These notes report only estimates from a machine-learned model of what the named methods would give, not calculations or measurements. Some random noise has been added.

Estimated HSE06 | the complex formed when the Hf_i defect joins the dopant-decorated vacancy Bi2V in germanium | interstitial binding energy (relative to the existing neutral cluster and a distant neutral interstitial, positive if bound) | about 2.26 eV
The predicted pair binding energy for Br substituting for Ge paired with the Fe_i defect at nearest-neighbour distance in SiGe, ordered as zinc blende (the real alloy is random) (remark: all defects neutral), using estimated HSE06, is about 2.1 eV.
Estimated HSE06 | a monovacancy with four C substituted in its first shell in germanium with an interstitial Cl atom attached | sequential binding energy (energy with which the preformed neutral cluster holds one further neutral interstitial) | 3.6 eV
Method: estimated HSE06; property: pairwise binding energy; structure: SiGe (F-43m) with Ru on the Ge sublattice sitting right next to one In atom in place of a host Ge atom (remark: all defects neutral); value: about 0.5 eV.
Here the binding energy (cost of moving the two defects far apart, all species neutral) for Cu on the Ge sublattice directly beside F at an interstitial site in Ge is given by estimated HSE06 as 1.0 eV.
The predicted incremental interstitial binding energy for a vacancy with one Ga on neighbouring lattice sites in Si after capturing Pt at an interstitial site (remark: all defects neutral), using estimated HSE06, is 5.01 eV.
Turning to the Ni_i defect bound to a cluster of two Sb substituted next to a vacancy in silicon (remark: all defects neutral), the estimated HSE06 stepwise interstitial binding energy amounts to 2.99 eV.
Within the estimated HSE06 approximation, the neutral-pair binding energy for a defect pair in germanium with the Al interstitial next to a substitutional Li atom takes the value about 4.5 eV.
We report the estimated HSE06 total association energy (energy released when the vacancy and all dopants come together, all species neutral) for a vacant site bordered by three As and one Ga in substitutional positions in Ge (Fd-3m) as 5.3 eV.
Our estimated HSE06 estimate of the binding energy (energy released when two neutral defects form a neutral pair) for vanadium at a site normally held by Ge adjacent to a substitutional P atom in germanium is 0.7 eV.
For the interstitial detachment energy (cost of moving the added interstitial far from the cluster, all species neutral) of Cu at an interstitial site attached to a vacancy decorated with one Mg on adjacent substitutional sites in silicon, estimated HSE06 yields about 3.0 eV.
As for germanium with an interstitial Pd atom sitting right next to the N_i defect, the association energy (energy released on pairing, with all species neutral) with estimated HSE06 comes out at 1.3 eV.
Within estimated HSE06, the defect-pair binding energy (all species neutral, positive for attraction) for the C-on-Si substitution and S at a site normally held by Si side by side in Si comes to 0.9 eV.
Note that the estimated HSE06 interstitial-to-cluster binding energy for the Pt interstitial trapped by a vacancy decorated with four C on adjacent substitutional sites in silicon (remark: all defects neutral) is 1.80 eV.
The estimated HSE06 number for the trap binding energy (last interstitial only, all species neutral, positive if trapped) of an extra Pd atom between lattice sites trapped by the Ga4V cluster in silicon is 2.2 eV.
We consider the complex formed when an interstitial Fe atom joins a vacancy with one N on neighbouring lattice sites in Si, for which the estimated HSE06 trap binding energy (last interstitial only, all species neutral, positive if trapped) is 3.2 eV.
Estimated HSE06 predicts the total binding energy (neutral cluster relative to all its separate neutral parts, positive if bound) for a dopant-vacancy complex of composition Be4V in Ge (Fd-3m) to be 2.22 eV.
The estimated HSE06 data give the stepwise interstitial binding energy for germanium containing an interstitial W atom attached to the SeV complex (remark: all defects neutral) as 2.7 eV.
